Pd2PtAu (P4/mmm); ML-DFT-r2SCAN; volume-normalized absorption cross section of a small nanosphere in water (700–1350 nm): 3.03 μm²/μm³
MgCrAs2O7 (P2_1/c, monoclinic); ML-r2SCAN+U shifted to the HSE06 gap; birefringence at 589 nm: 0.044